# Output of a DFT surrogate for materials that may not exist (not simulated directly)

[ML-r2SCAN+U] BeCaO₃ in P6₃/mmc: volumetric mass density = 2.98 g/cm^3
[ML-r²SCAN] Ti₆AsAl₂ in C2/m: volumetric mass density = 4.64 g/cm^3
[ML-r²SCAN] SrZn₃S₄ in P3₁21: volumetric mass density = 4.00 g/cm^3
[ML-r²SCAN] Sr2Zn17In2CuAu8 in R3m: volumetric mass density = 9.9 g/cm^3
[ML-r²SCAN] ErZn(TeO3)2I in P21: volumetric mass density = 6.12 g/cm^3
[ML-r2SCAN+rVV10] In₂₄GeSi₂₂Te in P4mm: volumetric mass density = 4.98 g/cm^3
[ML-r2SCAN+rVV10] C₂₀F₁₈Ti in P2₁/c: volumetric mass density = 2.16 g/cm^3
[ML-r²SCAN] ZnIn2F4 in I4/mmm: volumetric mass density = 5.34 g/cm^3